{"formula": "Mg2ZnIn8", "sg": "P4/mmm", "xc": "ML-r2SCAN", "intraband plasma frequency [eV]": 7.6}
{"formula": "NiMn2Se4", "sg": "Fd-3m", "xc": "ML-r2SCAN", "intraband plasma frequency [eV]": 2.7}